# Machine-learning estimates for materials that may not exist (not calculations)

1. Ni5(SO3)4Br2 (P-1, #2): ML-r2SCAN+U predicted bandgap energy 2.80 eV
2. InAs/Al0.5Ga0.5As0.75P0.25 on GaP0.625Sb0.375(001): ML-HSE06+SOC (remark: this method failed a lab check) CBM of the second layer relative to the first layer 0.86 eV
3. Pt3Zn/Si (111) interface: ML-r2SCAN with HSE06 band edges (remark: this method failed a lab check) ΦBn 0.72 eV
4. BiMg2SbO6 (R3, #146): ML-r²SCAN me* 0.78 m_0